Surrogate-model predictions for real and hypothetical materials (not calculations)

1. amorphous silicon zirconium lanthanum phosphorus oxide (Si0.44Zr0.25La0.21P0.1O1.945): ML-r2SCAN with HSE06's shift (remark: a learned potential made the glass; this method failed a lab check) estimated optical band gap E_g from the Tauc plot 5.87 eV
2. Ba2PdIn4Ga3(110) slab [P-4m2]: ML-r2SCAN+rVV10 E_surf 0.85 J m⁻²
3. RhBi2 [P-3m1]: ML-r2SCAN meta-GGA electrical resistivity at 300 K 31.2 μΩ·cm
4. AlTaO4 [Pbcn], W on Ta's site: ML-r2SCAN with HSE06 band edges (remark: further charges may be stable) trap level E_t − E_v (−/0) 4.05 eV
5. amorphous gallium tantalum oxide (Ga0.57Ta0.43O1.93): ML-r2SCAN+rVV10 (remark: a learned potential made the glass) mass density ρ_m 6.37 g/cm³
6. Ga2Te3 [I41md], Mg dopant on a Ga site: ML-r2SCAN+rVV10 with HSE06 band edges (remark: further charges may be stable) trap level E_t − E_v (−/0) 0.24 eV
7. CsF [Fm-3m]: ML-r2SCAN+rVV10, without spin-orbit coupling, averaged at 300 K, over all directions direction-averaged hole mass 2.40 m0
8. TaNb4B6 [Amm2]: ML-r2SCAN meta-GGA (remark: without LO-TO splitting) ω_max(Γ) 732 cm-1
9. F-43m SiGe(110) on Cmc21 BaZnF4(010): ML-r2SCAN+rVV10 with HSE06 band edges valence-band edge of the film above that of the substrate 5.70 eV
10. film of cubic LaMg2(111) on hexagonal Sc5Ge3(0001): ML-r2SCAN+rVV10 (remark: this method failed a lab check) work of separation 2.11 J m⁻²
11. MgSi2As2H2O11 [P-1]: ML-HSE06 hybrid DFT ε_inf 2.61
12. a-Hf-Se-Sb-Al (23 at.% Se, 20 at.% Sb and 14 at.% Al, balance Hf): ML-r2SCAN+rVV10 (remark: a learned potential made the glass) modulus of elasticity 78 GPa